Estimates, from a fitted model

For each compound: ML-estimated phononic thermal conductivity [W/(m K)]; ML-estimated thermal conductivity [W/(cm K)]; ML-estimated hardness [GPa]; ML-estimated volume modulus [gigapascals]; ML-estimated volume per atom [Å³]
NaZnCoAs2: 2.16, 0.033, 3.79, 47.1, 18.7
intermetallic MgTiNi2Sn2: 4.05, 0.060, 6.0, 103, 17.9
YbBa2P2 (ytterbium barium phosphide) (P-3m1): 1.53, 0.012, 2.79, 41.0, 31
MnAs2Te (Im-3): 1.95, 0.031, 2.29, 40.2, 23
FeAs2Te: 4.53, 0.048, 3.93, 67, 20
Zn0.7Mn0.3Te (zinc manganese telluride): 4.34, 0.034, 1.27, 42.9, 29
Cs10Pd2I6PbBr10: 0.251, 0.0032, 0.60, 11.6, 43
ZrCo0.6Mn0.4Sb (zirconium cobalt manganese antimonide): 5.9, 0.11, 7.0, 119, 19.1
NbTl2S2 (niobium thallium sulfide): 1.79, 0.057, 1.05, 44.5, 23